compound; symmetry; case; method; remark; result
FrCrSnS4; Pm; -; ML-HSE06; -; predicted band gap 2.06 eV
Fr7RbAg8Sn4Te16; R3; -; ML-r2SCAN+rVV10; -; modulus of elasticity in shear 7.7 GPa
α-MgO4S; -; vanadium at the Mg position; ML-r2SCAN with HSE06 band edges; further charges may be stable; (+/0) donor level above the valence band 3.34 eV
Rh; Fm-3m; dilute Ir solute; ML-r²SCAN; -; solution energy relative to the elemental solute -0.02 eV
Cmce Ga(111) on P3121 Te(10-10); -; -; ML-r2SCAN+rVV10 with HSE06 band edges; this method failed a lab check; Schottky barrier height for electrons 0.31 eV
AlHO2; C2/m; -; ML-GGA-PBEsol; -; E_f -2.28 eV/atom
Pt3Tc–amorphous HfO2 interface; -; -; ML-r²SCAN; a learned potential made the glass; unrelaxed interfacial separation energy per unit area 1.91 J m-2
crystalline Mo3Ti on amorphous HfSiO4 with 7 O/nm² between them; -; -; ML-r²SCAN; a learned potential made the glass; unrelaxed interfacial separation energy per unit area 1.56 J m-2